Hint: SF (space group Fdd2, no. 43) has an ML-estimated melting temperature T_m of 188 K.